Estimates for ideal, clean interfaces

Q: What does ML-estimated r2SCAN+rVV10 give for HoTl(100) [Pm-3m] on top of Hf5Te4(100) [I4/m]?
A: The work of separation is 1.6 J/m².

Task: estimate the ML-estimated r2SCAN+rVV10 result for Mg(10-11) [P63/mmc] on top of FePt(101) [P4/mmm].
Answer: work of separation 2.82 J/m²

Task: estimate the ML-estimated r2SCAN+rVV10 result for YZn(111) [Pm-3m] on top of HfSi2(010) [Cmcm].
Answer: work of separation 2.85 J/m²

Q: What does ML-estimated r2SCAN+rVV10 give for YCo5(10-10) [P6/mmm] on top of BaPd(010) [Cmcm]?
A: The work of separation is 2.22 J/m².

Task: estimate the ML-estimated r2SCAN+rVV10 result for Zr2Ni(101) [I4/mcm] on top of AlN(10-10) [P63mc] (remark: this method failed a lab check: work of separation).
Answer: work of separation 3 J/m²

Task: estimate the ML-estimated r2SCAN+rVV10 result for Na(110) [Im-3m] on top of HfRu(111) [Pm-3m].
Answer: work of separation 1.48 J/m²

Q: What does ML-estimated r2SCAN+rVV10 give for Au(111) [Fm-3m] on top of V6Si5(110) [Ibam]?
A: The work of separation is 2.77 J/m².

Task: estimate the ML-estimated r2SCAN+rVV10 result for W2C(010) [Pbcn] on top of MnIr(101) [P4/mmm].
Answer: work of separation 4.46 J/m²

Task: estimate the ML-estimated r2SCAN+rVV10 result for K(111) [Im-3m] on top of CaF2(111) [Fm-3m] (remark: this method failed a lab check: work of separation).
Answer: work of separation 0.34 J/m²

Q: What does ML-estimated r2SCAN+rVV10 give for VNi3(101) [I4/mmm] on top of YGe(111) [Cmcm]?
A: The work of separation is 3.38 J/m².

Q: What does ML-estimated r2SCAN+rVV10 give for Pm-3m TiRu(100) on P63/mmc Co(0001)?
A: The work of separation is 4.66 J/m².

Task: estimate the ML-estimated r2SCAN+rVV10 result for TbAs(100) [Fm-3m] on top of NdZn(100) [Pm-3m].
Answer: work of separation 2.1 J/m²

Q: What does ML-estimated r2SCAN+rVV10 give for PtCoO2(0001) [R-3m] on top of MoO2(010) [P21/c]?
A: The work of separation is 3.64 J/m².

Task: estimate the ML-estimated r2SCAN+rVV10 result for a film of Sr(001) on AlF3(01−12) (remark: this method failed a lab check: a work of adhesion's change between two substrates).
Answer: work of separation 0.82 J/m²

Q: What does ML-estimated r2SCAN+rVV10 give for WN(10-10) [P-6m2] on top of GaN(110) [F-43m] (remark: this method failed a lab check: work of separation)?
A: The work of separation is 1.12 J/m².

Task: estimate the ML-estimated r2SCAN+rVV10 result for Pa(110) [I4/mmm] on top of CdSe(110) [F-43m] (remark: this method failed a lab check: work of separation).
Answer: work of separation 2.03 J/m²

Q: What does ML-estimated r2SCAN+rVV10 give for ThIr5(10-10) [P6/mmm] on top of TaN(10-10) [P-62m]?
A: The work of separation is 4.8 J/m².

Task: estimate the ML-estimated r2SCAN+rVV10 result for Bi2MgO6(110) [P42/mnm] on top of SiC2N4(110) [Pn-3m].
Answer: work of separation 0.68 J/m²

Task: estimate the ML-estimated r2SCAN+rVV10 result for Pm-3m LaAlO3(110) on R-3m NaLuS2(10-14).
Answer: work of separation 1.12 J/m²

Q: What does ML-estimated r2SCAN+rVV10 give for Ni(111) [Fm-3m] on top of K2S(110) [Fm-3m] (remark: this method failed a lab check: work of separation)?
A: The work of separation is 1.02 J/m².

Task: estimate the ML-estimated r2SCAN+rVV10 result for LaGa2(10-12) [P6/mmm] on top of C(0001) [P63/mmc].
Answer: work of separation 0.71 J/m²

Task: estimate the ML-estimated r2SCAN+rVV10 result for TiRu(111) [Pm-3m] on top of MoP(0001) [P-6m2].
Answer: work of separation 4.75 J/m²

Q: What does ML-estimated r2SCAN+rVV10 give for Ti2InN(0001) [P63/mmc] on top of Fe4N(110) [Pm-3m]?
A: The work of separation is 4.73 J/m².

Q: What does ML-estimated r2SCAN+rVV10 give for P4132 Mo3Al2C(100) on Fm-3m KBr(100) (remark: this method failed a lab check: work of separation)?
A: The work of separation is 0.72 J/m².

Task: estimate the ML-estimated r2SCAN+rVV10 result for TiH2(112) [I4/mmm] on top of La2BiO2(103) [I4/mmm].
Answer: work of separation 1.55 J/m²

Task: estimate the ML-estimated r2SCAN+rVV10 result for a film of Zr(0001) on KCl(001) (remark: this method failed a lab check: a work of adhesion's change between two substrates).
Answer: work of separation 0.6 J/m²

Q: What does ML-estimated r2SCAN+rVV10 give for Pt2Si(100) [I4/mmm] on top of Ti6Ge5(011) [Ibam]?
A: The work of separation is 3.45 J/m².

Task: estimate the ML-estimated r2SCAN+rVV10 result for Sc5Si3(10-10) [P63/mcm] on top of P(010) [Cmce] (remark: this method failed a lab check: work of separation).
Answer: work of separation 2.1 J/m²

Q: What does ML-estimated r2SCAN+rVV10 give for NbSi2(10-10) [P6222] on top of Pd3B(001) [Pnma]?
A: The work of separation is 3.27 J/m².

Q: What does ML-estimated r2SCAN+rVV10 give for TiSi(001) [Pnma] on top of NbSb2(10-1) [C2/m]?
A: The work of separation is 1.59 J/m².

Q: What does ML-estimated r2SCAN+rVV10 give for Pt2Si3(10-10) [P63/mmc] on top of PbTiO3(100) [P4mm] (remark: this method failed a lab check: work of separation)?
A: The work of separation is 1.25 J/m².

Q: What does ML-estimated r2SCAN+rVV10 give for Fe(110) [Im-3m] on top of K3OI(100) [Pm-3m] (remark: this method failed a lab check: work of separation)?
A: The work of separation is 1.46 J/m².